Within ML-r2SCAN, a single O ↔ S site swap in Lu$_{2}$O$_{6}$S [C2/c, no. 15] (charge: 0) is found to have a swap energy ΔE$_{swap}$ for two nearby atoms of 11.96 eV.